All values below are estimates from a machine-learned model of what the named method would give, not calculations or measurements. Some random noise has been added.

The relaxed separation work (lower of the values for leaving the impurity on the film or on the substrate) obtained with ML-r2SCAN+rVV10 for an interface holding H at 2.3 atoms per nm² between copper (001) and nickel monosilicide (011) (remark: this method has passed no lab check, and failed one on pairs that react) is 2.7 J/m2.
For the binding energy (energy released on pairing) for neutral pair from neutral constituents of the Co_{Si}–B_{Si} complex in zincblende Si₀.₅Ge₀.₅ (F4̄3m, cubic, compositionally ordered alloy), ML-DFT-HSE06 yields 0.2 eV.
With ML-DFT-r2SCAN, the bulk-to-interface transfer energy (dopant energy at the best interface site minus that in the semiconductor) for a substitutional Sn atom at the silicon (100) face beneath a layer of tantalum diboride (remark: an idealized interface) is 0.33 eV.
Entry for a bismuth–tellurium defect pair (Bi_Si–Te_Si) in diamond cubic Si (Fd-3m): ML-DFT-HSE06 complex binding energy (neutral defects, positive = bound) = 0.52 eV.
Note that the ML-r2SCAN+rVV10 interfacial work of separation for the interface between lanthanum (111) and Al-terminated titanium aluminum carbide 312 (0001) containing an amount of F equivalent to 3/4 ML (remark: this method has passed no lab check, and failed one on pairs that react) is about 1.5 J/m2.
When the indium (101)-on-ceria (111) interface carrying 4.5e14 atoms/cm² of F (remark: not checked against measurements) is treated with ML-DFT-r2SCAN, the relaxed separation work (lower of the values for leaving the impurity on the film or on the substrate) is 1.3 J/m2.
ML-DFT-HSE06 predicts the complex binding energy (positive means attraction) for neutral defects for Be on Si's site next to Ca on Si's site in zinc-blende SiGe (F-43m, an ordered alloy) to be about 1.1 eV.
Note on a substitutional lithium impurity at the germanium site adjacent to an interstitial cobalt atom in tetragonal germanium oxide: binding energy (positive if they attract) (between neutral defects) with ML-DFT-HSE06 is 6.3 eV.
The binding energy (positive if they attract) (between neutral defects) for the complex formed by a substitutional Ca impurity at the Si site and a substitutional Pd impurity at the Ge site in zinc blende Si<sub>0.5</sub>Ge<sub>0.5</sub> (modeled as an ordered alloy), according to ML-DFT-HSE06, is 1.86 eV.
ML-DFT-r2SCAN puts the interfacial work of separation for β-silicon nitride-structured silicon nitride (10-10) covered first with Zr impurities at 7.3e14 cm⁻² and then with chromium (110) (remark: not checked against measurements) at about 3.7 J/m2.
Property: association energy (positive = bound) for neutral defects; system: a vacancy of O next to Bi on O's site in anatase TiO2 (I41/amd); ML-DFT-HSE06 value: 2.34 eV.
Estimated interface segregation energy (referenced to the dopant inside the semiconductor, negative if the best interface site attracts it) for one Na atom in an interstitial position at the interface that silicon (100) forms with hafnium titanate (remark: an idealized interface; a learned potential made the glass) (ML-DFT-r2SCAN): about -3.9 eV.
ML-DFT-r2SCAN | europium disilicide on SiGe (100) with an extra Pd atom between lattice sites at the interface (remark: an idealized interface) | interfacial dopant segregation energy | -2.0 eV
